Learned estimates of DFT results for materials that may not exist

[ML-r²SCAN+rVV10 with HSE06 band edges] cubic FeRh (110) contact to cubic BaO (100) (remark: this method failed a lab check): electron barrier = 0.7 eV
[ML-r²SCAN+rVV10 with HSE06 band edges] Pm-3m Ni3Si(100) on P21/m HfSe3(001) (remark: this method failed a lab check): electron barrier = 0.0 eV
[ML-r²SCAN+rVV10 with HSE06 band edges] cubic LiZn (111) contact to orthorhombic ZnSiN2 (010) (remark: this method failed a lab check): electron barrier = 2.4 eV
[ML-r²SCAN+rVV10 with HSE06 band edges] α-Ta (110) contact to cubic CdF2 (111) (remark: this method failed a lab check): electron barrier = 0.2 eV